Predictions of a model fitted to DFT for materials that may not exist (not first-principles results):

We ran ML-r2SCAN+rVV10 on Ir(111)/GaS monolayer and found that its rigid work of separation is 0.90 J/m². When Mg2Pd3Zr3 [P6_3/mcm, no. 193] is calculated with ML-r2SCAN, the modulus of rigidity (G) is 31.3 GPa. We ran ML-r2SCAN+rVV10 with HSE06 band edges on the interface between Pt3Sn(111) and La2O3(0001) (A-type sesquioxide type) and found that its n-type Schottky barrier height is 2.92 eV. We ran ML-r2SCAN on As4Th3(100) surface [Pnma, no. 62] (from the bulk band edges) and found that its ionization energy is 4.42 eV. We ran ML-r2SCAN on CrNbTa6 [I4_1/a, no. 88] and found that its modulus of rigidity (G) is 58 GPa. When R-3m YOF(01-12) on Pm-3m SrTiO3(100) is calculated with ML-r2SCAN+rVV10 with HSE06 band edges, the VBO (YOF relative to SrTiO3) is -0.67 eV. We ran an ML model of a dielectric-dependent hybrid+SOC on β-AlIn0.5Ga0.5O3/β-In2O3, coherently strained to (010)-oriented β-In0.25Ga1.75O3 (remark: this method failed a lab check) and found that its VBO (β-AlIn0.5Ga0.5O3 relative to β-In2O3) is -0.25 eV. When the SnSe2(0001)/cubic LaAlO3(110) heterojunction is calculated with ML-r2SCAN+rVV10 with HSE06 band edges, the VBO (SnSe2 relative to LaAlO3) is 0.89 eV.